Within ML-HSE, F6 Mn2 Sr1 (space group P3̄1m) is found to have an electronic permittivity of 2.1.

CeCoO3 (space group P21/c) was studied in ML-r2SCAN+U and PBEsol+U, where its electronic permittivity equals 9.

Bi1 Fe1 O3 (space group R3̄) was studied in ML-r2SCAN and r2SCAN+rVV10, where its electronic permittivity equals 5.8.

Within ML-r²SCAN, Ga1 Nb3 O9 (space group Pmma) is found to have an electronic permittivity of 5.1.